(0 1 0)-oriented Zr4Si13C12N3 surface [No. 63] by ML-RPBE -> adsorption energy of OH by RPBE -0.98 eV
(11-23)-oriented RuSb surface [No. 194] by an ML model of the study of adsorption in HSE06 (starting from r2SCAN's structures) -> adsorption energy of OH by HSE06 0.21 eV
(1 1 0)-oriented FeBi3Se6 surface [No. 36] by an ML model of the study of adsorption in HSE06+D4 (starting from r2SCAN's structures) -> adsorption energy of H by HSE06+D4 0.32 eV
(0 0 1)-oriented Nb3Ca5 surface [No. 140] by ML-RPBE -> adsorption energy of H by RPBE -0.65 eV
(1 1 1)-oriented Pt3Co6Sc4O22 surface [No. 38] by ML-RPBE -> adsorption energy of H by RPBE -1.96 eV
(3-1-21)-oriented RuAl31O48 surface [No. 146] by ML-RPBE -> adsorption energy of H by RPBE -0.66 eV
(2 1 1)-oriented Fe5Hf2SiB2 surface [No. 127] by an ML model of the study of adsorption in HSE06+D4 (starting from r2SCAN's structures) -> adsorption energy of O by HSE06+D4 -2.19 eV
Pd3Sb4N2 [Pca21], (010) surface by an ML model of the study of adsorption in HSE06 (starting from r2SCAN's structures) -> adsorption energy of NH3 by HSE06 -0.73 eV
WNi14Ge [P4/mmm], (103) surface by ML-r2SCAN meta-GGA -> adsorption energy of S by r2SCAN -2.59 eV
(1 0 3)-oriented AgIn3Nb3O10 surface [No. 129] by ML-r2SCAN meta-GGA -> adsorption energy of CH3 by r2SCAN 0.17 eV
(1 1 0)-oriented Nb3Hf surface [No. 225] by ML-r2SCAN meta-GGA -> adsorption energy of H by r2SCAN -1.07 eV
(11-20)-oriented Ta7PbO19 surface [No. 188] by an ML model of the study of adsorption in HSE06+D4 (starting from r2SCAN's structures) -> adsorption energy of H by HSE06+D4 -1.88 eV